Rough figures, taken from calculations and perturbed at random

{"compound": "hexagonal La2O3", "space_group": "P-3m1", "system": "Si on La's site next to Sr on La's site", "method": "approximate DFT-HSE06", "transition level below conduction band (0/-2) [eV]": 0.93}
{"compound": "beta-gallia", "system": "titanium–zinc complex (Ti(Ga)–Zn(Ga))", "method": "approximate DFT-HSE06", "binding energy (positive if they attract) (Ti_Ga(0) + Zn_Ga(-1) → Ti_Ga–Zn_Ga(-1)) [eV]": 0.06}
{"compound": "monoclinic zirconium oxide", "system": "strontium–yttrium complex (Sr(Zr)–Y(Zr))", "method": "approximate DFT-HSE06", "remark": "the host may rearrange around Sr_Zr–Y_Zr(0); the host may rearrange around Sr_Zr–Y_Zr(-1)", "transition level above valence band (0/-1) [eV]": 0.89}
{"compound": "InGaZnO4", "space_group": "P2/m", "system": "Li on Zn's site next to W on In's site, an ordered alloy", "method": "approximate DFT-HSE06", "binding energy (positive if they attract) (Li_Zn(-1) + W_In(+2) → Li_Zn–W_In(+1)) [eV]": 0.69}
{"compound": "θ-aluminium oxide", "space_group": "C2/m", "system": "gallium–vacancy pair moving on the aluminum sublattice, q = -3", "method": "approximate DFT-r2SCAN", "migration barrier (along [0 1 0]) [eV]": 1.95}
{"compound": "Ag", "space_group": "Fm-3m", "system": "Ga migration by the vacancy mechanism, fcc, on Ag's site, paired with a vacancy of Ag", "method": "approximate DFT-r2SCAN", "migration barrier (in all three dimensions) [eV]": 0.48}
{"compound": "alpha-quartz silicon dioxide", "space_group": "P3221", "system": "sulfur–oxygen complex (S(O)–O(i))", "method": "approximate DFT-HSE06", "transition level above valence band (0/-2) [eV]": 5.27}
{"compound": "wurtzite GaN", "space_group": "P63mc", "system": "Fe on Ga's site next to Zn on Ga's site", "method": "approximate DFT-HSE06", "binding energy (positive if they attract) (between neutral defects) [eV]": 0.57}
{"compound": "w-aluminum nitride", "system": "beryllium–zirconium complex (Be(Al)–Zr(Al))", "method": "approximate DFT-HSE06", "transition level above valence band (0/-1) [eV]": 4.81}
{"compound": "diamond cubic silicon", "space_group": "Fd-3m", "system": "indium–platinum complex (In(Si)–Pt(Si))", "method": "approximate DFT-HSE06", "binding energy (positive if they attract) (In_Si(-1) + Pt_Si(+1) → In_Si–Pt_Si(0)) [eV]": 1.38}
{"compound": "C-type yttrium(III) oxide", "system": "hafnium–hafnium complex (Hf(Y)–Hf(Y))", "method": "approximate DFT-HSE06", "binding energy (positive if they attract) (between neutral defects) [eV]": -0.13}
{"compound": "monoclinic hafnium dioxide", "space_group": "P21/c", "system": "indium–sulfur complex (In(Hf)–S(O))", "method": "approximate DFT-HSE06", "remark": "In_Hf–S_O(+5) can rearrange into a lower defect; In_Hf–S_O(+5) may not be converged; a level of In_Hf–S_O may be missing", "transition level above valence band (+5/+3) [eV]": 0.45}
{"compound": "h-boron nitride", "system": "beryllium–silicon complex (Be(B)–Si(B))", "method": "approximate DFT-HSE06", "binding energy (positive if they attract) (Fermi level at mid-gap) [eV]": 1.1}
{"compound": "orthorhombic disilicon dinitride oxide", "space_group": "Cmc21", "system": "lithium hopping between interstitial positions, q = +1", "method": "approximate DFT-r2SCAN", "migration barrier (along [0 0 1]) [eV]": 0.55}
{"compound": "zircon-type hafnium orthosilicate", "space_group": "I41/amd", "system": "magnesium hopping between interstitial positions, q = +2", "method": "approximate DFT-r2SCAN", "migration barrier (along [0 0 1]) [eV]": 0.34}
{"compound": "4H-silicon carbide", "system": "phosphorus–scandium complex (P(C)–Sc(Si))", "method": "approximate DFT-HSE06", "binding energy (positive if they attract) (P_C(+1) + Sc_Si(-1) → P_C–Sc_Si(0)) [eV]": 0.89}
{"compound": "2H-MoS2", "space_group": "P63/mmc", "system": "O on S's site next to a vacancy of S", "method": "approximate DFT-HSE06", "binding energy (positive if they attract) (between neutral defects) [eV]": -0.12}
{"compound": "B1 magnesia", "system": "aluminum–vacancy complex (Al(Mg)–V(O))", "method": "approximate DFT-HSE06", "binding energy (positive if they attract) (Al_Mg(+1) + v_O(0) → Al_Mg–v_O(+1)) [eV]": -0.06}
{"compound": "diamond-cubic carbon", "space_group": "Fd-3m", "system": "oxygen–vacancy pair moving on the carbon sublattice, q = -1, unpaired electrons: 3", "method": "approximate DFT-r2SCAN", "remark": "The lowest form's or the saddle's largest moves, in the smaller cell and then in HSE06, add up to over 0.8 Å, so HSE06's value is less sure; If the spin changes on the way, to 1 unpaired electrons, the barrier in r2SCAN could be as low as 4.81 eV; If the spin changes on the way, to 1 unpaired electrons, the barrier in HSE06 could be as low as 5.16 eV", "migration barrier (in all three dimensions) [eV]": 5.22}
{"compound": "Sc2O3", "space_group": "Ia-3", "system": "Hf migration by the interstitial mechanism, bixbyite, charge +2, unpaired electrons: 2", "method": "approximate DFT-r2SCAN", "migration barrier (in all three dimensions) [eV]": 2.54}
{"compound": "cubic gallium(III) arsenide", "system": "sulfur–silicon complex (S(As)–Si(Ga))", "method": "approximate DFT-HSE06", "binding energy (positive if they attract) (S_As(+1) + Si_Ga(+1) + 2 e⁻ → S_As–Si_Ga(0)) [eV]": -0.36}
{"compound": "CuAu-type InGaAs2", "system": "zinc–vacancy complex (Zn(Ga)–V(Ga)), long-range-ordered alloy", "method": "approximate DFT-HSE06", "remark": "Zn_Ga–v_Ga(-2) is lower with its parts further apart; the host may rearrange around Zn_Ga–v_Ga(-2); Zn_Ga–v_Ga can rearrange into a lower defect; v_Ga can rearrange into a lower defect", "binding energy (positive if they attract) (Zn_Ga(-1) + v_Ga(-1) → Zn_Ga–v_Ga(-2)) [eV]": 0.2}
{"compound": "B4 zinc(II) oxide", "system": "copper–gallium complex (Cu(Zn)–Ga(Zn))", "method": "approximate DFT-HSE06", "binding energy (positive if they attract) (Cu_Zn(0) + Ga_Zn(+1) + e⁻ → Cu_Zn–Ga_Zn(0)) [eV]": -0.28}
{"compound": "zinc-blende SiGe", "space_group": "F-43m", "system": "vacancy–fluorine complex (V(Si)–F(i)), long-range-ordered alloy", "method": "approximate DFT-HSE06", "remark": "v_Si–F_i(0) can rearrange into a lower defect; F_i can rearrange into a lower defect", "binding energy (positive if they attract) (between neutral defects) [eV]": 2.04}
{"compound": "c-indium sesquioxide", "system": "molybdenum–oxygen complex (Mo(In)–O(i))", "method": "approximate DFT-HSE06", "binding energy (positive if they attract) (Mo_In(+3) + O_i(0) → Mo_In–O_i(+3)) [eV]": 0.55}
{"compound": "HfZrO4 (HZO)", "space_group": "Pc", "system": "titanium–yttrium complex (Ti(Hf)–Y(Hf)), long-range-ordered alloy", "method": "approximate DFT-HSE06", "transition level above valence band (-1/-2) [eV]": 4.29}